Approximate values: calculated results with some random noise added.

Density functional theory with approximate r²SCAN (Ansatz, on a learned potential's structure, coarse mesh) puts the mean segregation energy ΔE_seg per point defect for the Rh Σ11(113) grain boundary with C at interstitial site 1 at about 0.22 eV.
With the approximate r²SCAN (VASP, on a learned potential's structure, cutoff ev: 450, mesh ang: 32, semicore: True) functional, the mean segregation energy ΔE_seg per point defect for the 2-fold supercell of a Σ3(111) tungsten boundary whose tight-site atom is replaced by P works out to -2.1 eV.
At the approximate r2SCAN level, the mean segregation energy ΔE_seg per point defect for a Σ5 (310) grain boundary in iridium with sulfur replacing the host atom at the spacious site is about -2.2 eV.
Entry for the Ru (20-21) GB decorated with C on the dilated substitutional site: approximate r2SCAN mean segregation energy ΔE_seg per point defect = about 1.33 eV.
If you need the mean segregation energy ΔE_seg per point defect for a Σ5 (100) twist grain boundary in Cu with a vacancy at the loose site, approximate r²SCAN (VASP, on a learned potential's structure, cutoff ev: 450, mesh ang: 32) gives -0.58 eV.
